Surrogate-model predictions

According to ML-r2SCAN+rVV10, the Os(0001)/Li2O(110) interface (remark: this method failed a lab check: a work of adhesion's change between two substrates) has a work of separation (WoS) of 1.39 J/m².
At the ML-r2SCAN+rVV10 level, body-centered cubic V(110) on calcium ferrite-type SrIn2O4(100) (remark: this method failed a lab check: work of separation) shows a work of interfacial separation of 4.25 J/m².
According to ML-r2SCAN+rVV10, rhombohedral Ni3S2(10-11) on cubic MgSe(100) (remark: this method failed a lab check: work of separation) has a work of interfacial separation of 1.01 J/m².
At the ML-r2SCAN+rVV10 level, Ir(111) on PbF2(111) (fluorite structure) (remark: this method failed a lab check: a work of adhesion's change between two substrates) shows a work of separation (WoS) of 0.86 J/m².
According to ML-r2SCAN+rVV10, hexagonal Co(10-10) on orthorhombic Hf3AlN(001) has a work of interfacial separation of 4.06 J/m².
According to ML-r2SCAN+rVV10, P63/mmc Hf(10-11) on Fddd Ag2SO4(011) (remark: this method failed a lab check: work of separation) has a work of interfacial separation of 2.93 J/m².
At the ML-r2SCAN+rVV10 level, the Sc(0001)/baddeleyite-structured HfO2(111) interface (remark: this method failed a lab check: a work of adhesion's change between two substrates) shows a work of separation (WoS) of 2.08 J/m².
According to ML-r2SCAN+rVV10, layered LiNbO2(0001) on rhombohedral NiTiO3(0001) has a work of interfacial separation of 2.2 J/m².
At the ML-r2SCAN+rVV10 level, P4/mmm MnPd(110) on P-62m CaAgAs(10-10) (remark: this method failed a lab check: work of separation) shows a work of interfacial separation of 2.17 J/m².
At the ML-r2SCAN+rVV10 level, cubic TmAu(110) on cubic Sc3InN(110) shows a work of interfacial separation of 2.16 J/m².
At the ML-r2SCAN+rVV10 level, the Cu(111)/C-ended Ti3AlC(001) interface (remark: this method has passed no lab check, and failed one on pairs that react) shows a work of separation (WoS) of 2.84 J/m².
At the ML-r2SCAN+rVV10 level, the TiAl(101)/BeO(11−20) interface (remark: this method failed a lab check: a work of adhesion's change between two substrates) shows a work of separation (WoS) of 0.95 J/m².
According to ML-r2SCAN+rVV10, P63/mmc Ru(10-11) on F-43m ZnSe(110) (remark: this method failed a lab check: work of separation) has a work of interfacial separation of 2.13 J/m².
According to ML-r2SCAN+rVV10, MgCu2-type HfMo2(110) on rhombohedral RbHoO2(10-14) (remark: this method failed a lab check: work of separation) has a work of interfacial separation of 1.72 J/m².
At the ML-r2SCAN+rVV10 level, MAX-phase Ti2GaN(0001) on cubic ZrIr3(111) shows a work of interfacial separation of 5.45 J/m².
According to ML-r2SCAN+rVV10, tetragonal PdHg(110) on trigonal BaZnO2(10-10) (remark: this method failed a lab check: work of separation) has a work of interfacial separation of 0.95 J/m².
According to ML-r2SCAN+rVV10, orthorhombic ZrPtGe(101) on orthorhombic HfSi(110) has a work of interfacial separation of 3.13 J/m².
According to ML-r2SCAN+rVV10, P-6m2 NbN(10-12) on Im-3m Mo(100) has a work of interfacial separation of 4.29 J/m².
At the ML-r2SCAN+rVV10 level, γ-Ni(111) on tetragonal BaWO4(101) (remark: this method failed a lab check: work of separation) shows a work of interfacial separation of 0.59 J/m².
At the ML-r2SCAN+rVV10 level, tetragonal Zr5Te4(110) on orthorhombic YGe(010) shows a work of interfacial separation of 1.13 J/m².
At the ML-r2SCAN+rVV10 level, face-centered cubic Rh(111) on tetragonal SnO2(110) (remark: this method failed a lab check: work of separation) shows a work of interfacial separation of 1.77 J/m².
According to ML-r2SCAN+rVV10, tetragonal NbP(001) on ζ-Fe2N-type V2C(111) has a work of interfacial separation of 4.74 J/m².
According to ML-r2SCAN+rVV10, hexagonal Ti2GaC(0001) on cubic TbHg(100) has a work of interfacial separation of 3.3 J/m².
At the ML-r2SCAN+rVV10 level, the Ba(110)/rutile-structured GeO2(100) interface (remark: this method failed a lab check: a work of adhesion's change between two substrates) shows a work of separation (WoS) of 2.09 J/m².
According to ML-r2SCAN+rVV10, Im-3m Ir3Ge7(110) on C2/m CuAl(11-2) has a work of interfacial separation of 2.54 J/m².
At the ML-r2SCAN+rVV10 level, hexagonal NbSi2(10-10) on hexagonal MgB2(0001) shows a work of interfacial separation of 4.12 J/m².
According to ML-r2SCAN+rVV10, hexagonal Sr(0001) on cubic BAs(111)B (remark: this method failed a lab check: work of separation) has a work of interfacial separation of 2.12 J/m².
According to ML-r2SCAN+rVV10, Sr(001) on YTaO4(010) (M′-fergusonite structure) (remark: this method failed a lab check: a work of adhesion's change between two substrates) has a work of separation (WoS) of 0.87 J/m².
At the ML-r2SCAN+rVV10 level, Fe2P-type Pd2Si(11-21) on tetragonal TaRu(110) shows a work of interfacial separation of 3.97 J/m².
At the ML-r2SCAN+rVV10 level, orthorhombic Y3Ge5(001) on cubic GaAs(100) (remark: this method failed a lab check: work of separation) shows a work of interfacial separation of 2.05 J/m².
At the ML-r2SCAN+rVV10 level, Ca(001) on Zr-ended ZrB2(0001) (aluminium diboride structure) (remark: this method has passed no lab check, and failed one on pairs that react) shows a work of separation (WoS) of 1.98 J/m².
According to ML-r2SCAN+rVV10, face-centered cubic Th(100) on hexagonal Yb3Si5(10-11) has a work of interfacial separation of 2.46 J/m².